| compound | space group | method | mean linear thermal expansion coefficient at 300 K from r2SCAN [ppm/K] |
|---|---|---|---|
| Be₂V₅ZnC₆ | I4/mmm | ML-r2SCAN, quasi-harmonic to first order | 7.6 |